Pd₅SnP (space group P4/mmm), (112)-oriented surface by ML-DFT (r2SCAN) -> E_ads(N) from r2SCAN 0.79 eV
ScB2 on 4H-SiC(000-1) by ML-r2SCAN with HSE06 band edges (remark: this method failed a lab check) -> n-type Schottky barrier 0.75 eV
Ni3Pd on amorphous SiO2 by ML-DFT (r2SCAN) (remark: a learned potential made the glass) -> unrelaxed interfacial separation energy per unit area 0.64 J/m²
SrCa₂Al₂MoO₉ (space group P3̄m1), at 300 K by ML-DFT (r2SCAN) -> κ_lat without phonon-isotope scattering 4.3 W/mK
YbIn(100) [Pm3̄m] deposited on Pr₂O₂Te(103) [I4/mmm] by ML-r2SCAN+rVV10 (remark: this method failed a lab check) -> interfacial work of separation 1.29 J/m²
La₂Mn₃Se₆ (space group R3̄m) by ML-r2SCAN+rVV10 -> estimated energy gap 1.32 eV
Rb₂Pd₃Se₄ (space group Fmmm), (001)-oriented surface, from the bulk band edges by ML-DFT (r2SCAN) -> ionization energy 3.70 eV
TiW(111) [Fd3̄m] [bcc (111)] deposited on GeS(100) [Pnma], lattice match 2 by ML-r2SCAN+rVV10 (remark: this method failed a lab check) -> interfacial work of separation 3.30 J/m²
melt-quenched amorphous Al₀.₅₈Si₀.₃₅La₀.₀₇O₁.₆₇₅ by ML-r2SCAN+rVV10 (remark: a learned potential made the glass) -> modulus of elasticity in tension 103 GPa
BiAuN₄F₁₀ (space group Ima2) by ML-hybrid DFT (HSE06) -> estimated energy gap 3.76 eV
GePd₅Sb (space group P4/mmm) by ML-DFT (r2SCAN) -> K0 157 GPa
LiMg₆LuO₈ (space group P1̄), (201)-oriented surface by ML-DFT (r2SCAN) -> surface energy γ 1.04 J/m²
Pm-3m CsCl(110) on P21/c As2Se3(010) by ML-r2SCAN+rVV10 with HSE06 band edges -> valence band lineup (CsCl measured from As₂Se₃) -1.36 eV
Al₀.₈₇₅Ga₀.₁₂₅As/Al₀.₅Ga₀.₅As₀.₉₃₇₅P₀.₀₆₂₅ heterojunction grown on AlAs₀.₄₃₇₅Sb₀.₅₆₂₅(001) by ML-HSE06+SOC (remark: this method failed a lab check) -> conduction band lineup (Al₀.₅Ga₀.₅As₀.₉₃₇₅P₀.₀₆₂₅ measured from Al₀.₈₇₅Ga₀.₁₂₅As) 0.04 eV
NiSc₂O₄ (space group Imma) by ML-r2SCAN+U -> hole eff. mass 2.01 m_e
Fr₆K₇BBrF₂₇ (space group P1̄) by ML-GW (G0W0 from HSE06) -> estimated energy gap 6.66 eV
Y₄MgS₂ (space group Cmcm) by ML-DFT (r2SCAN) -> G-modulus 34.5 GPa
CaAl₂TeSe₃ (space group R3m) by ML-r2SCAN+rVV10 -> G-modulus 14.7 GPa
Mn₂ZrWO₈ (space group Cmmm) by ML-hybrid DFT (HSE06) -> estimated energy gap 2.37 eV
melt-quenched amorphous Zr₀.₆₇Mg₀.₃₃O₁.₆₇ by ML-r2SCAN+rVV10 (remark: a learned potential made the glass) -> formation energy -3.47 eV/atom
Ba₃Zn₇Cu₄ (space group I4mm) by ML-DFT (r2SCAN) -> plasma energy ħω_p 3.69 eV
Ag₂F(101̄0) [P3̄m1] on top of HfO₂(111) [Fm3̄m] by ML-r2SCAN+rVV10 with HSE06 band edges (remark: this method failed a lab check) -> n-type Schottky barrier 2.96 eV
V3AsAu2O12 (space group P2/c) by ML-HSE06, on the structure from r2SCAN+U -> high-frequency dielectric constant ε∞ 4.89
Mn₄Sb₃Bi (space group Pmm2) by ML-DFT (r2SCAN) -> G-modulus 28.3 GPa